# Values estimated by a neural network (not simulated directly)

compound & method & result \\
\hline
Ga2O3(01-12) (R-3c)/CaPtF6(01-12) (R-3) & ML-r2SCAN+rVV10 with HSE06 band edges & band offset CBM(Ga2O3) − CBM(CaPtF6) 0.36 eV \\
Pna21 BeSiN2(010) on I4/mcm TlInSe2(100) & ML-r2SCAN+rVV10 with HSE06 band edges & band offset CBM(BeSiN2) − CBM(TlInSe2) 3.90 eV \\
CdTe(110) (F-43m)/AgLaOS(001) (P4/nmm) & ML-r2SCAN+rVV10 with HSE06 band edges & band offset CBM(CdTe) − CBM(AgLaOS) -1.33 eV \\
MgO(100) (Fm-3m)/Sr3P4(100) (Fdd2), lattice match 2 & ML-r2SCAN+rVV10 with HSE06 band edges & band offset CBM(MgO) − CBM(Sr3P4) 2.85 eV \\
P-3m1 Ba3MgNb2O9(11-20) on P2/c YNbS4(010), fit 2 & ML-r2SCAN+rVV10 with HSE06 band edges & band offset CBM(Ba3MgNb2O9) − CBM(YNbS4) 0.80 eV \\
BeO(10-10) (P6_3mc)/MgAl2O4(100) (Fd-3m) & ML-r2SCAN+rVV10 with HSE06 band edges & band offset CBM(BeO) − CBM(MgAl2O4) 2.91 eV \\
P4/nmm Ba2OTe(001) on I41/a HfGeO4(001) & ML-r2SCAN+rVV10 with HSE06 band edges & band offset CBM(Ba2OTe) − CBM(HfGeO4) -0.06 eV \\
RuGa2(111) (Fddd)/SrZrO3(110) (Pm-3m) & ML-r2SCAN+rVV10 with HSE06 band edges & band offset CBM(RuGa2) − CBM(SrZrO3) -0.55 eV \\
CdSnAs2(110) (I-42d)/GaAs(110) (F-43m) & ML-r2SCAN+rVV10 with HSE06 band edges & band offset CBM(CdSnAs2) − CBM(GaAs) -1.13 eV \\
AlSb(110) (F-43m)/Sr2SnS4(010) (Ama2) & ML-r2SCAN+rVV10 with HSE06 band edges & band offset CBM(AlSb) − CBM(Sr2SnS4) -0.20 eV \\
Fm-3m Xe(100) on F-43m InP(110), fit 2 & ML-r2SCAN+rVV10 with HSE06 band edges & band offset CBM(Xe) − CBM(InP) 2.88 eV \\
R-3 CaSnO3(0001) on F-43m InAs(110) & ML-r2SCAN+rVV10 with HSE06 band edges & band offset CBM(CaSnO3) − CBM(InAs) 2.11 eV \\